A fitted model's guesses for possibly hypothetical materials (not calculations)

Formula, Symmetry, Theory, Hole mass [m_e]
C38H32As2, C2, ML-r²SCAN+rVV10, 8
Sc3AsO6, R-3, ML-r²SCAN+rVV10, 2.9